crystal  symmetry  system  method  remark  result
monoclinic Nd2V2O4(SeO3)4·H2O  C2/c  -  ML-DD-r2SCANH with spin-orbit coupling  4f levels left out  estimated band gap 5.27 eV
triclinic Ni3FeTlRb4F14  P-1  -  ML-HSE06  -  estimated band gap 3.54 eV
monoclinic MnNiCuO4  Pc  temperature: 300 K  ML-r2SCAN+U  -  isotopically pure lattice thermal conductivity 7.6 W/(m K)
rhombohedral Nb3N2  R-3c  (11-20) facet  ML-RPBE  -  adsorption energy of H by RPBE -0.85 eV